Machine-learning estimates, not calculations

ML-r²SCAN+rVV10 predicts that a L12 Ni3Si(111)/hexagonal VB2(10-12) junction has a work of separation (WoS) of 4.24 J/m^2.

ML-r²SCAN+rVV10 predicts that a hexagonal Ti(0001)/columbite MgNb2O6(100) junction (remark: this method failed a lab check: work of separation) has a work of separation (WoS) of 3 J/m^2.